However they are worded, all statements below give machine-learned estimates of the named method's results, not calculations or measurements. Some random noise has been added.

Estimated r2SCAN puts the energy of segregation (dopant at the optimal interface site minus dopant in the semiconductor) for an interstitial Co atom at the Lu (hcp)/Si(001) interface (remark: an idealized interface) at -2.27 eV.
Checked the estimated r2SCAN energy of segregation (dopant at the optimal interface site minus dopant in the semiconductor) for C occupying one Ge site at the buried interface of Pt3Si-covered Ge(111) (remark: an idealized interface) and got -0.1 eV.
Q: What is the estimated HSE06 overall binding energy for a dopant-vacancy complex of composition N2Mg2V in germanium (remark: all defects neutral)? A: about 4.65 eV.
For the nearest-neighbour pair of the Al_i defect and an interstitial S atom in bixbyite Y2O3, estimated HSE06 gives the pair binding energy (neutral charge states, negative if unbound) as 5.7 eV.
According to estimated r2SCAN, the interfacial segregation energy (energy at the preferred interface site, taking the semiconductor interior as zero) for B on a host lattice site at the HfZn2/Si(110) interface (remark: an idealized interface) equals -0.7 eV.
With exchange and correlation described by estimated r2SCAN, the interfacial work of separation (both surfaces relaxed, impurity retained by the one that binds it more strongly) for Al(001) on ζ-Fe2N-type Mo2C(110) with an amount of Cl equivalent to 0.31 ML trapped beneath the film (remark: not checked against measurements) is 0.8 J/m².
